# Machine-learning estimates for possibly hypothetical materials (not first-principles results)

Compound & Functional & Remark & Ideal work of separation (W_sep) [J/m^2] \\
\hline
silver(100)/beryllium telluride (110) & ML-r²SCAN+rVV10 & this method failed a lab check & 0.69 \\
AlGaN2(100) [wurtzite (11-20)]/RbHoO2(0001), coincidence cell 2 & ML-r²SCAN+rVV10 & this method failed a lab check & 0.33 \\
boron phosphide (110)/titanium carbide (100), coincidence cell 2 & ML-r²SCAN+rVV10 & this method failed a lab check & 1.90 \\
silver gallium telluride (103)/yttrium dihydride (111) & ML-r²SCAN+rVV10 & this method failed a lab check & 1.25 \\
I-42m Zr3GeO8(101) on P63mc MgTe(10-10) & ML-r²SCAN+rVV10 & this method failed a lab check & 1.18 \\
Co2MnSi(110)/cubic zinc sulfide (100), coincidence cell 2 & ML-r²SCAN+rVV10 & this method failed a lab check & 1.74 \\
P-3m1 MgCl2(0001) on P-3m1 ZrS2(0001) & ML-r²SCAN+rVV10 & this method failed a lab check & 0.20 \\
Ba2ZnAs2(010)/silicon(111) & ML-r²SCAN+rVV10 & this method failed a lab check & 1.34 \\
tungsten mononitride (0001)/Ti2AlC(0001) & ML-r²SCAN+rVV10 & this method failed a lab check & 6.63 \\
magnesium diboride (10-11)/rubidium tetrachlorozincate (001) & ML-r²SCAN+rVV10 & this method failed a lab check & 0.36 \\
Pm-3m NiAl(110) on I4/mmm WSi2(101), fit 3 & ML-r²SCAN+rVV10 & this method failed a lab check & 3.09 \\
NdSF(001)/lithium fluoride (100) & ML-r²SCAN+rVV10 & this method failed a lab check & 0.29 \\
ruthenium diphosphide (101)/bcc tungsten(100) & ML-r²SCAN+rVV10 & this method failed a lab check & 5.02 \\
Nb3Si(110)/YPt2(110) & ML-r²SCAN+rVV10 & this method failed a lab check & 4.15 \\
thallium bromide (110)/boron subarsenide (10-11) & ML-r²SCAN+rVV10 & this method failed a lab check & 1.17 \\
tetragonal zirconia(100)/indium vanadate (010) & ML-r²SCAN+rVV10 & this method failed a lab check & 1.13 \\
P21/m TaSe3(001) on Amm2 BaTiO3(010) & ML-r²SCAN+rVV10 & this method failed a lab check & 0.44 \\
silver(100)/potassium arsenide (0001), coincidence cell 2 & ML-r²SCAN+rVV10 & this method failed a lab check & 0.61 \\
molybdenum monoboride (001)/nickel monosilicide (001) & ML-r²SCAN+rVV10 & this method failed a lab check & 3.47 \\
tantalum hemicarbide (01-11)/platinum silicide (011) & ML-r²SCAN+rVV10 & this method failed a lab check & 3.04 \\
Fm-3m CaO(100) on Pm-3n W(100), fit 2 & ML-r²SCAN+rVV10 & this method failed a lab check & 1.83 \\
Pnma LaGaO3(001) on Cmce Ba2PdF6(111) & ML-r²SCAN+rVV10 & this method failed a lab check & 1.20 \\
potassium oxide (111)/Mg3NF3(100) & ML-r²SCAN+rVV10 & this method failed a lab check & 0.59 \\
tin(101)/boron carbide (010) & ML-r²SCAN+rVV10 & this method failed a lab check & 2.67 \\
R-3m RbDyO2(10-14) on Fm-3m Rb2S(110) & ML-r²SCAN+rVV10 & this method failed a lab check & 0.43 \\
Pnma SrV2O6(001) on Pn-3m Cu2O(110), fit 2 & ML-r²SCAN+rVV10 & this method failed a lab check & 0.93 \\
Ta4AlC3(0001)/ruthenium(10-11), coincidence cell 3 & ML-r²SCAN+rVV10 & this method failed a lab check & 6.09 \\
lead sulfide (100)/titanium hydride (101), coincidence cell 2 & ML-r²SCAN+rVV10 & this method failed a lab check & 0.89 \\
tetragonal lead titanate (100)/niobium monoboride (010) & ML-r²SCAN+rVV10 & this method failed a lab check & 3.22 \\
tantalum diboride (10-12)/perovskite calcium stannate (010) & ML-r²SCAN+rVV10 & this method failed a lab check & 3.13 \\
P4/mbm V3B2(201) on P63/mmc InSe(0001) & ML-r²SCAN+rVV10 & this method failed a lab check & 1.31 \\
osmium diphosphide (101)/cubic cadmium selenide (100) & ML-r²SCAN+rVV10 & this method failed a lab check & 1.39 \\